A machine-learned model estimated all of the following values to approximate the stated functional; they are not calculations or measurements. Some random noise has been added.

The ML-predicted HSE06 pairwise binding energy for the Co adatom paired with P substituting for Se at nearest-neighbour distance in monolayer MoSe2 (remark: all defects neutral) is about 2.0 eV.
System: a substitutional Mg atom at the interface that Si(110) forms with Ni3Ge (remark: an idealized interface); functional: ML-predicted r2SCAN; bulk-to-interface segregation energy: -2.7 eV.
System: SiGe, ordered as zinc blende (the real alloy is random) with Pd occupying one Ge site sitting right next to the H interstitial; functional: ML-predicted HSE06; neutral-pair binding energy (positive when the pair is more stable than its separate neutral parts): 1.8 eV.
Turning to Bi at a site normally held by Si at the SiGe(001) face beneath a layer of ScB2 (remark: an idealized interface), the ML-predicted r2SCAN segregation energy per atom (most stable interface position minus a position inside the semiconductor) amounts to -1.4 eV.
Property: incremental binding energy (separate cluster and interstitial minus the combined complex, all neutral); system: the Ni interstitial added to the vacancy-dopant cluster Sb4V in Ge (Fd-3m); ML-predicted HSE06 value: about 2.20 eV.
With exchange and correlation described by ML-predicted r2SCAN, the interfacial segregation energy for an extra Nb atom between lattice sites in the interfacial region of NbGe2/Ge(110) (remark: an idealized interface) is -3.2 eV.
As for the P2V cluster in Ge with the Ru interstitial attached, the trapping energy (energy released when the neutral cluster binds one more neutral interstitial) with ML-predicted HSE06 comes out at 4.06 eV.
According to ML-predicted r2SCAN, the segregation energy (final minus initial energy as the dopant leaves the semiconductor interior for the best interface site) for Ga occupying one Ge site placed at the Er3Si5-on-Ge(001) interface (remark: an idealized interface) equals -0.8 eV.
Question: For the 1NN complex of substitutional Cd on the Ca site with Bi at a site normally held by F in fluorite CaF2, what is the neutral-pair binding energy in ML-predicted HSE06? Answer: 1.4 eV.
Method: ML-predicted r2SCAN; property: relaxed work of adhesion; structure: Ru(0001) on anti-CdI2-type Ta2C(01-12) with 5.5 atoms of N per square nanometre between them (remark: not checked against measurements); value: 2.87 J/m².
Density functional theory with ML-predicted r2SCAN+rVV10 puts the relaxed work of separation for rock salt-type TiN(001) covered first with 9.0 atoms of Cl per square nanometre and then with Sn(100) (remark: this method has passed no lab check, and failed one on pairs that react) at about 1.04 J/m².
Estimated relaxed work of separation for Rh(111) bonded to Ta-ended tungsten carbide-type TaN(0001) with 3.8e14 O atoms per square centimetre in between (remark: this method has passed no lab check, and failed one on pairs that react) (ML-predicted r2SCAN+rVV10): 3.9 J/m².
ML-predicted r2SCAN puts the dopant segregation energy (best interface site relative to the semiconductor interior, negative if the interface is preferred) for ScRh (relaxed from COD 2310892) on SiGe(110) with a single Sb atom replacing Si at the interface (remark: an idealized interface) at about -0.9 eV.
Result for a pair of adjacent defects in fluorite CaF2 comprising Si on the F sublattice and a single Ni interstitial, ML-predicted HSE06 level, pair binding energy (energy of the isolated neutral defects minus that of the neutral pair): 3.9 eV.
According to ML-predicted r2SCAN, the work of separation for a film of Pd(111) on rutile-type IrO2(110) with a sheet density of 1.0e15 S atoms per cm² at the interface (remark: not checked against measurements) equals 1.2 J/m2.
In the ML-predicted HSE06 description of an extra Nb atom between lattice sites attached to the vacancy-dopant cluster Si3V in germanium, the capture energy (drop in energy on adding one neutral interstitial to the neutral cluster) is 3.34 eV.
In the case of a defect pair in ZrSiO4 with the Br_O substitutional defect next to the Cr interstitial (remark: all defects neutral), the defect-pair binding energy from ML-predicted HSE06 is -0.9 eV.
